crystal	symmetry	functional	vib. free energy (100 K) [meV atom⁻¹]
Ti4CrTe8	C2/m	ML-r²SCAN	19.4
svabite (Ca5As3O12F)	-	ML-r²SCAN	65.2
CaW2SbO8	C2/c	ML-r²SCAN	64.0
Sc2SiO5	C2/c	ML-r²SCAN	81.3
NaKCsSb	P-3m1	ML-r2SCAN+rVV10	5.0
CuNb2C MAX phase	-	ML-r²SCAN	47.1
Ca2SrBr6	P-31m	ML-r2SCAN+rVV10	12.3
Ge3Sb4As2S12	R3m	ML-r2SCAN+rVV10	30.4
MgTbCsTe3	Cmcm	ML-r2SCAN+rVV10	9.8
Sr2RaGeO5	Immm	ML-r²SCAN	49.4
InS	Pm-3m	ML-r²SCAN	15.7
Al4MgSb4Se	R3m	ML-r²SCAN	31.0